Estimates from a network trained on simulations for real and hypothetical materials (not first-principles results)

| formula | space group | functional | result |
|---|---|---|---|
| Hf2 N6 Ta1 Ti5 | C2/c | ML-DFT (r2SCAN) | free-carrier plasma frequency 3.74 eV |
| Ca4 In16 Ni3 | P4/mmm | ML-DFT (r2SCAN) | free-carrier plasma frequency 3.86 eV |
| W7 Zr1 | Fm-3m | ML-r2SCAN, from the Fermi surface | average plasma frequency ω_p 6.21 eV |
| Np8Si20Ni3Ir9 | P31m | ML-DFT (r2SCAN) | free-carrier plasma frequency 1.61 eV |
| As1 Li1 Pr1 | Pnma | ML-DFT (r2SCAN) | free-carrier plasma frequency 2.42 eV |
| Al1 Co2 Ni1 | P4/mmm | ML-DFT (r2SCAN) | free-carrier plasma frequency 5.15 eV |
| Ir1 Mg2 Rh6 | Pbam | ML-DFT (r2SCAN) | free-carrier plasma frequency 4.21 eV |
| Ag1 Al1 Ni1 | P-62m | ML-DFT (r2SCAN) | free-carrier plasma frequency 5.24 eV |
| Sc2MgO | R3m | ML-DFT (r2SCAN) | free-carrier plasma frequency 3.05 eV |
| Ba7 Ni2 Sr3 | Pmmn | ML-DFT (r2SCAN) | free-carrier plasma frequency 1.40 eV |
| ZrTaZn4 | P-3 | ML-DFT (r2SCAN) | free-carrier plasma frequency 3.16 eV |
| Ca2 Cr1 Na4 Nb1 Si9 | Cmmm | ML-DFT (r2SCAN) | free-carrier plasma frequency 2.20 eV |
| Ga8 Mn3 N15 W7 | R-3m | ML-DFT (r2SCAN) | free-carrier plasma frequency 2.16 eV |
| Ni1 Pt1 Si2 | Pmc21 | ML-DFT (r2SCAN) | free-carrier plasma frequency 4.69 eV |
| NaTi4N4 | I4/m | ML-r2SCAN, from the Fermi surface | average plasma frequency ω_p 3.44 eV |
| Co9 Fe7 | Pm-3m | ML-DFT (r2SCAN) | Drude plasma frequency calculated with r2SCAN 6.58 eV |